amorphous Cr49Sn25La17Al9 oxide / ML-r2SCAN with HSE06's shift (remark: a learned potential made the glass; this method failed a lab check) / predicted band gap energy by the Tauc method 3.76 eV
non-crystalline Hf0.66Ba0.19La0.08Si0.07O0.85N0.61 / ML-r2SCAN with HSE06's shift (remark: a learned potential made the glass; this method failed a lab check) / predicted band gap energy by the Tauc method 3.41 eV
amorphous Sb28Ta21Se51 / ML-r2SCAN with HSE06's shift (remark: a learned potential made the glass; this method failed a lab check) / predicted band gap energy by the Tauc method 1.37 eV
non-crystalline Al2O3–ZrO2–Lu2O3 (44.4 mol% Al2O3, 49.6 mol% ZrO2, 6 mol% Lu2O3) / ML-r2SCAN with HSE06's shift (remark: a learned potential made the glass; this method failed a lab check) / predicted band gap energy by the Tauc method 5.48 eV
amorphous Na12Sb8Ag80 / ML-r2SCAN with HSE06's shift (remark: a learned potential made the glass; this method failed a lab check) / predicted band gap energy by the Tauc method 1.80 eV
non-crystalline Zr3As28Te17Se52 (at.%) / ML-r2SCAN with HSE06's shift (remark: a learned potential made the glass; this method failed a lab check) / predicted band gap energy by the Tauc method 1.19 eV
non-crystalline MgO–B2O3–Y2O3 (73.4 mol% MgO, 13.9 mol% B2O3, 12.7 mol% Y2O3) / ML-r2SCAN with HSE06's shift (remark: a learned potential made the glass; this method failed a lab check) / predicted band gap energy by the Tauc method 5.37 eV
amorphous In64Al19Zn9Co8 oxide / ML-r2SCAN with HSE06's shift (remark: a learned potential made the glass; this method failed a lab check) / predicted band gap energy by the Tauc method 2.48 eV